Estimated by a model fitted to DFT

hexagonal Zn(0001) grown on orthorhombic W₂C(111) / ML-r2SCAN+rVV10 / work of separation: 3.06 J/m²
orthorhombic Ba₂ZnBi₂(110) grown on rhombohedral Ba₂NF(0001) / ML-r2SCAN+rVV10 / work of separation: 0.66 J/m²